Neural-network predictions for possibly hypothetical materials

- HfZrGe2O8 [I-4m2]: ML-r2SCANh static permittivity 13.0
- Sr2ZnTeO6 [C2/m]: ML-r2SCAN+U and HSE06 static permittivity 16.7
- Ba3P2O8 [R-3m]: ML-r2SCAN static permittivity 13.5
- BaGeB2Se6 [P1]: ML-r2SCAN static permittivity 12.0
- AsTe2Zn3 [Pbca]: ML-r2SCAN static permittivity 17.7
- CeO5Se [C2/c]: ML-HSE06 static permittivity 11.9
- Cu4SiGe3O12 [R-3]: ML-r2SCAN static permittivity 7.5
- strontium orthostannate [I4/mmm]: ML-r2SCAN0 static permittivity 21.5
- HfZrB2O7 [Pnnm]: ML-r2SCAN+U static permittivity 13.3
- AgCuAl2Se4 [I-42m]: ML-r2SCAN and r2SCAN+rVV10 static permittivity 8.7
- MoO5Zr [C2/c]: ML-r2SCANh static permittivity 21.1
- Br3Cl3La4N2 [Ibam]: ML-r2SCAN and HSE06 static permittivity 13.5